Output of a DFT surrogate for materials that may not exist (not calculations)

crystal & symmetry & theory & predicted energy band gap [eV] \\
\hline
CaBi$_3$Co$_3$TiO$_{12}$ & P1 & ML-hybrid DFT (HSE06) & 2.57 \\
Mn$_9$Al$_{10}$Si$_{11}$ & R-3m & ML-hybrid DFT (HSE06) & 0.00 \\
Lu$_2$Ba$_4$Cu$_2$HgO$_{10}$ & I4/mmm & ML-hybrid DFT (HSE06) & 2.34 \\
ordered LuIn$_{0.5}$Al$_{0.5}$O$_3$ & P2$_1$/c & ML-hybrid DFT (HSE06) & 5.60 \\
Ca$_2$Cu$_3$SbO$_6$ & R-3c & ML-G0W0 with spin-orbit coupling & 2.83 \\
LiCu2GaO4 & I-4 & ML-DD-r2SCANH with spin-orbit coupling & 3.06 \\
LaTaTcP$_2$O$_{11}$ & R3 & ML-G0W0 with spin-orbit coupling & 3.94 \\
AcCoSbO$_6$ & C2 & ML-hybrid DFT (HSE06) & 3.04 \\
BaBi2O4 & Fdd2 & ML-G0W0 with spin-orbit coupling & 3.25 \\
Ca$_2$GeSe$_3$ & Immm & ML-hybrid DFT (HSE06) & 1.99 \\
Sr$_7$Ti$_6$Ir$_2$CuO$_{24}$ & P1 & ML-hybrid DFT (HSE06) & 1.23 \\
RaOs(AsO$_4$)$_2$ & P4mm & ML-hybrid DFT (HSE06) & 1.91 \\